Values estimated by a neural network for possibly hypothetical materials (not simulated directly):

compound & symmetry & method & max. energy harvesting FoM [GPa] \\
\hline
AgScSe2 & P-421m & ML-r2SCAN and PBEsol+U & 0.89 \\
monoclinic KTmSnS4 & P21, no. 4 & ML-DFT-r2SCAN & 0.44 \\
monoclinic Na2Be2P7 & Cc, no. 9 & ML-DFT-r2SCAN & 0.51 \\
monoclinic BaLaSb2Te6 & C2, no. 5 & ML-DFT-r2SCAN & 1.98 \\
tetragonal Ta2Ir2InSb & I-42d, no. 122 & ML-DFT-r2SCAN & 3.64 \\
orthorhombic rhenium(IV) fluoride & Fdd2, no. 43 & ML-r2SCAN and HSE06 & 0.34 \\
monoclinic aluminium metaborate & C2, no. 5 & ML-DFT-r2SCAN & 3.24 \\
rhombohedral Li7TaO6 & R3, no. 146 & ML-DFT-r2SCAN & 6.68 \\